Ac2SnPo (space group R-3m) was studied in an ML model of the bands' velocities (r2SCAN, with PBEsol's spin-orbit correction), where its r2SCAN plasma frequency equals 1.05 eV.